NdMoO4Br (P-1), Zr on Nd's site / ML-HSE06 (remark: further charges may be stable; 4f levels left out) / transition level ε(+1/0) measured from the VBM 2.1 eV
Ti2Sb2O (P4/mmm), (001) face / ML-RPBE / adsorption energy of atomic hydrogen at the GGA-RPBE level 0.4 eV
Ca4AuTe5 (I4/m) / ML-r2SCAN / predicted Eg 0.0 eV
La2Ru3Ga9 (Cmcm), (131) face / ML-r2SCAN / surface energy per unit area 1.3 J/m²
Ga0.875In0.125As–ZnSe heterointerface, strained to Al0.875Ga0.125As (001) / ML-HSE06+SOC (remark: this method failed a lab check) / VBO (first layer − the second layer) 0.9 eV
Ga0.6875In0.3125As–Ge0.28125Si0.71875 heterointerface, strained to Ge (110) / ML-HSE06+SOC (remark: this method failed a lab check) / CBO (second layer − the first layer) 0.0 eV
Ta(110) on Zr-ended ZrB2(0001) (aluminium diboride structure) / ML-r2SCAN+rVV10 (remark: this method failed a lab check) / work of separation (WoS) 4.5 J/m²
Ga2WN4 (P2_1), vacancy on the nitrogen sublattice (V_N) / ML-r2SCAN with HSE06 band edges (remark: further charges may be stable) / transition level ε(0/−1) measured from the VBM 2.7 eV